ZrIr3 on diamond(110)
functional: ML-DFT-r2SCAN
interfacial energy: 4.16 J m-2

YGe/AlSb(110) contact
functional: ML-DFT-r2SCAN
interfacial energy: 0.24 J m-2

LaB6 on Ga2AsP(001)
functional: ML-DFT-r2SCAN
interfacial energy: 1.06 J m-2

Pd3Sn/SiGe(100) contact
functional: ML-DFT-r2SCAN
interfacial energy: 0.10 J m-2

MgRh on AlGaSb2(001)
functional: ML-DFT-r2SCAN
interfacial energy: -0.17 J m-2

Zr2Rh on Si(110)
functional: ML-DFT-r2SCAN
interfacial energy: -0.46 J m-2

Lu5Si3/CdSe(0001) contact
functional: ML-DFT-r2SCAN
interfacial energy: -1.42 J m-2

Nb3Ga2 on ZnSe(001)
functional: ML-DFT-r2SCAN
interfacial energy: 0.80 J m-2

MnSi on AlN(10-10)
functional: ML-DFT-r2SCAN
interfacial energy: 3.16 J m-2

Yb/ZnO(10-10) contact
functional: ML-DFT-r2SCAN
interfacial energy: -6.72 J m-2

HfSi/AlN(10-10) contact
functional: ML-DFT-r2SCAN
interfacial energy: 2.28 J m-2

Au/InAs(110) contact
functional: ML-DFT-r2SCAN
interfacial energy: 0.51 J m-2

NiAl/Si(111) contact, with Au segregation
functional: ML-DFT-r2SCAN
interfacial energy: 0.79 J m-2

Y3Si5/AlN(000-1) contact
functional: ML-DFT-r2SCAN
interfacial energy: 1.40 J m-2

VNi2Ga/GaSb(100) contact
functional: ML-DFT-r2SCAN
interfacial energy: 0.76 J m-2

Hf3Rh5/c-BN(001) contact
functional: ML-DFT-r2SCAN
interfacial energy: 3.74 J m-2